Properties predicted by machine learning for real and hypothetical materials:

[ML-r²SCAN] Mg5AlSn6 (No. 63): free-carrier plasma frequency = 6.90 eV